Estimated by a model fitted to DFT

Calculations on a film of orthorhombic LaRh(010) on orthorhombic Nb₂C(011) with ML-estimated r²SCAN+rVV10 yield a work of separation of 2.33 J/m².